Learned estimates of DFT results for real and hypothetical materials (not simulated directly).

With ML-r2SCAN+rVV10 with HSE06 band edges, we obtain for the Cd (0001)–monolayer HfSe2 interface (remark: this method failed a lab check) a Schottky barrier to the conduction band of 0.18 eV.